# Estimates from a network trained on simulations for possibly hypothetical materials (not simulated directly)

[ML-HSE06] cubic ZnCu2SiSe3S (No. 216): estimated VBM–CBM gap = 1.74 eV
[ML-r²SCAN] GdSi/α-Ga2O3(11-20) Schottky contact: areal energy density of the interface = -4.43 J/m²
[ML-r²SCAN] Y7Ga4Ge2As3Se8 (P21): static dielectric constant = 20.0
[ML-r²SCAN] monoclinic Ba2CuAs2O8 (No. 12): hole effective mass = 12.7 m_e
[ML-r²SCAN] a-W77Al23 (at.%) (remark: a learned potential made the glass): volumetric mass density = 15.40 g/cm^3
[ML-HSE06] orthorhombic Al2Ca3As4 (No. 58), (010) surface, from the bulk band edges: IP = 2.97 eV
[ML-r2SCAN with HSE06 band edges] Ti2In5 on GaN(000-1) (remark: this method failed a lab check): n-type SBH = 0.89 eV
[ML-r²SCAN] Sc2CoRh3 (R-3m): rigidity modulus = 65 GPa
[ML-r2SCAN+rVV10] Hf3Te2S4 (P-3m1): rigidity modulus = 23.1 GPa
[ML-PBEsol] tetragonal Nb2ScO (No. 131), (102) surface: E_vac − E_F = 3.50 eV
[ML-PBEsol] KTa3S6 (P-62m), (11-21) surface: surface formation energy = 0.55 J/m²
[ML-r²SCAN] non-crystalline (ZrO2)0.76(WO3)0.24 (remark: a learned potential made the glass): dielectric constant κ (static) = 19.7
[ML-r2SCAN+rVV10] non-crystalline La61Si27N12 (at.%, 1.387 g/cc) (remark: a learned potential made the glass): formation energy E_f = -0.58 eV/atom
[ML-r²SCAN] amorphous Al66Ta34 oxide (remark: a learned potential made the glass): dielectric constant κ (static) = 11.5
[ML-r²SCAN] tetragonal AlFe7Cu16Si8Se32 (No. 121), (103) surface: surface formation energy = 0.49 J/m²
[ML-r²SCAN] non-crystalline (HfO2)0.758(B2O3)0.18(P2O5)0.062 (remark: a learned potential made the glass): dielectric constant κ (static) = 12.0
[ML-r2SCAN+rVV10] triclinic AuCeTlSe3 (No. 1): bulk modulus B = 34.6 GPa
[ML-r²SCAN] Cu6RuZn (Fm-3m): estimated VBM–CBM gap = 0.00 eV
[ML-r2SCAN+rVV10 with HSE06 band edges] Ga2O3(100) [C2/m] on top of Cu3VS4(110) [P-43m]: hole barrier from Ga2O3 into Cu3VS4 = -2.87 eV
[ML-r2SCAN+U and HSE06] In3VF6 (Pnnm): high-frequency dielectric constant = 4.41
[ML-r²SCAN] Ba2Nb2GaGe2 (P21/m): estimated VBM–CBM gap = 0.00 eV
[an ML model of a dielectric-dependent hybrid+SOC] interface of LaScO3 with Ca0.5Pb0.5Hf0.5Ge0.5O3 (substrate: KNbO3(001)) (remark: this method failed a lab check): hole barrier from LaScO3 into Ca0.5Pb0.5Hf0.5Ge0.5O3 = -1.00 eV
[ML-r2SCAN+rVV10] CdF2(111) (fluorite structure) with a Cr(110) overlayer (remark: this method failed a lab check): interface separation energy = 1.64 J/m²
[ML-r²SCAN] HfWC2 (I41/amd), W and Hf on each other's sites, charge: 0: antisite pair formation energy (nearby sites) = 0.49 eV